Calculated results with some random noise added

{"compound": "InGaZnO4", "space_group": "P2/m", "system": "Li occupying one Zn site as a nearest neighbour of the Zn vacancy, an ordered alloy", "method": "approximate HSE06", "remark": "the host may rearrange around Li_Zn–v_Zn(0)", "charge transition level (0/-2) below the conduction band minimum [eV]": 1.41}
{"compound": "bulk 2H-WSe2", "system": "Sn interstitial in charge state +2", "method": "approximate r2SCAN", "remark": "r2SCAN's barrier changed by -0.26 eV from the smaller supercell to the larger, so it may not be converged in the cell's size", "migration barrier (within the (0 0 1) plane) [eV]": 1.06}